ML-r²SCAN+rVV10 gives La12InAs4Pt (space group Cm, monoclinic) a free-carrier plasma frequency of 1.4 eV.
ML-r²SCAN gives BaSrSi3Ge (space group Fmmm, orthorhombic) a free-carrier plasma frequency of 3.6 eV.
ML-r²SCAN, from the Fermi surface predicts that Mg18Sc5Ti5Zn12 (space group P3m1, trigonal) has a ⟨ω_p⟩ of 2.0 eV.
ML-r²SCAN predicts that VCrAlN (space group P-3m1, trigonal) has a free-carrier plasma frequency of 2.2 eV.
ML-r²SCAN predicts that MgMo2B2 (space group Cmmm, orthorhombic) has a free-carrier plasma frequency of 4.4 eV.
ML-r²SCAN gives Sc4Au2In5 (space group P2/m) a free-carrier plasma frequency of 3.7 eV.
ML-r²SCAN+rVV10 gives V2ZnTe2 (space group R-3m, rhombohedral) a free-carrier plasma frequency of 1.7 eV.
ML-r²SCAN predicts that TiPdAg (space group I4mm, tetragonal) has a free-carrier plasma frequency of 3.5 eV.
ML-r²SCAN predicts that KTa2Te4 (space group C2/m, monoclinic) has a free-carrier plasma frequency of 1.8 eV.
ML-r²SCAN, from the Fermi surface gives Ta9Nb2V3W10 (space group Cm, monoclinic) a ⟨ω_p⟩ of 5.6 eV.
ML-r²SCAN predicts that Co2PtGe (space group Fm-3m, cubic) has a free-carrier plasma frequency of 5.4 eV.
ML-r²SCAN predicts that DyY2Ni12Hg2Au12 (space group P4/nmm) has a free-carrier plasma frequency of 3.7 eV.